A neutral vacancy on the Ba sublattice (V(Ba)) in cesium barium hafnium nitride CsBaHf6N9 [P1, #1] (at the Ba-rich extreme) was studied in ML-r2SCAN, where its ΔE_f equals 5.24 eV. A neutral vacancy on the N sublattice (V(N)) in sodalite-type Mg4P6N12S (at the N-rich extreme) was studied in ML-r2SCAN, where its ΔE_f equals 4.30 eV. Within ML-r2SCAN, a neutral vacancy on the Sb sublattice (V(Sb)) in hafnium niobium antimonide HfNbSb [I4/mmm, #139] (at the Sb-rich extreme) is found to have a ΔE_f of 4.08 eV. A neutral vacancy on the Li sublattice (V(Li)) in LiSr4C3N6 [Im-3m, #229] (at the Li-rich extreme) was studied in ML-r2SCAN, where its ΔE_f equals 1.02 eV. Within ML-r²SCAN+rVV10, a neutral vacancy on the Se sublattice (V(Se)) in thorium hafnium selenide ThHf2Se6 [P-31m, #162] (at the Se-rich extreme) is found to have a ΔE_f of 4.15 eV. A neutral vacancy on the Au sublattice (V(Au)) in lithium gold selenide LiAu3Se4 [Pmn21, #31] (at the Au-rich extreme) was studied in ML-r2SCAN, where its ΔE_f equals 0.84 eV. Within ML-r2SCAN, a neutral vacancy on the Cu sublattice (v(Cu)) in intermetallic VCu3 [Pm-3m, #221] (at the Cu-rich extreme) is found to have a ΔE_f of 1.36 eV. A neutral vacancy on the S sublattice (V(S)) in Y6GeTe2S3 [C2/m, #12] (at the S-rich extreme) was studied in ML-r2SCAN, where its ΔE_f equals 4.96 eV. A neutral vacancy on the Co sublattice (V(Co)) in intermetallic Ba2CoOs3Mg4 [P42/nnm, #134] (at the Co-rich extreme) was studied in ML-r2SCAN, where its ΔE_f equals 0.72 eV. A neutral Pd vacancy in Ca2Pd3Hf [R-3m] (Pd-rich) was studied in ML-r2SCAN, where its ΔE_f equals 2.44 eV. A neutral vacancy on the Ge sublattice (V(Ge)) in Mg2ZrGeN4 [Pmn21, #31] (at the Ge-rich extreme) was studied in ML-r2SCAN, where its ΔE_f equals 6.97 eV. A neutral vacancy on the Sc sublattice (V(Sc)) in Sc2TeSe2 [Immm, #71] (at the Sc-rich extreme) was studied in ML-r²SCAN+rVV10, where its ΔE_f equals 6.58 eV. A neutral vacancy on the Ca sublattice (V(Ca)) in intermetallic Ca2AuAl3 [Fmmm, #69] (at the Ca-rich extreme) was studied in ML-r2SCAN, where its ΔE_f equals 2.83 eV. Within ML-r²SCAN+rVV10, a neutral vacancy on the Te sublattice (V(Te)) in barium magnesium telluride Ba2MgTe3 [Pnma, #62] (at the Te-rich extreme) is found to have a ΔE_f of 3.83 eV. A neutral vacancy on the Se sublattice (V(Se)) in Zn2CdTe2Se [Pm, #6] (at the Se-rich extreme) was studied in ML-r²SCAN+rVV10, where its ΔE_f equals 3.37 eV. A neutral vacancy on the N sublattice (V(N)) in B6O3N4 [P31m, #157] (at the N-rich extreme) was studied in ML-r2SCAN, where its ΔE_f equals 8.44 eV. Within ML-r2SCAN, a neutral vacancy on the O sublattice (V(O)) in Ca2BeAlSi2HO9 [R3m, #160] (at the O-rich extreme) is found to have a ΔE_f of 4.94 eV. A neutral Ir vacancy in IrHgIn3 [Pm-3m] (Ir-rich) was studied in ML-r2SCAN, where its ΔE_f equals 1.07 eV. Within ML-r2SCAN, a neutral Si vacancy in ScCuSi [Pnma] (Si-rich) is found to have a ΔE_f of 2.96 eV. Within ML-r2SCAN, a neutral vacancy on the Mg sublattice (V(Mg)) in magnesium titanium oxide MgTiO3 [I4/m, #87] (at the Mg-rich extreme) is found to have a ΔE_f of 9.32 eV. Within ML-PBEsol, a neutral Fe vacancy in Mg2FeRh4Sn [P4/mmm] (Fe-rich) is found to have a ΔE_f of 1.91 eV. A neutral Cu vacancy in K3Cu3Sr2 [R-3m] (Cu-rich) was studied in ML-r2SCAN, where its ΔE_f equals 0.13 eV. Within ML-r2SCAN, a neutral F vacancy in Ba4ReGeF16 [C2/m] (F-rich) is found to have a ΔE_f of 4.59 eV. A neutral P vacancy in ZrOsP [P-62m] (P-rich) was studied in ML-r2SCAN, where its ΔE_f equals 2.22 eV.